formula, symmetry, theory, hole effective mass m_p* [m₀]
ScCu2GdO2Se2, P4mm, ML-DFT-r2SCAN, 0.87
AgLi5Sb2, P-4m2, ML-DFT-r2SCAN, 0.298
RuBi2O5, P-1, ML-DFT-r2SCAN, 2.73
In2Pt5Br6, P21/c, ML-DFT-r2SCAN, 1.55
Cs2AuH5, I4mm, ML-DFT-r2SCAN, 1.05
LaCsSeS, P63mc, ML-r²SCAN+rVV10, 1.69
GaSm2O6, Cm, ML-r²SCAN+U, 4.9
VRaSi2O7, I4/mmm, ML-r²SCAN+U, 16.4